Neural-network predictions for materials that may not exist (not simulated directly):

N5TiAu4 in P4/mmm
functional: ML-r2SCAN
universal elastic anisotropy (A_U): 4

rhombohedral La3Pt7Ag2 in #166
functional: ML-r2SCAN
universal elastic anisotropy (A_U): 0.4